Furthermore, Al2Mg3Zr3O12 exhibits an ML-estimated isotropic shear modulus of 85 GPa.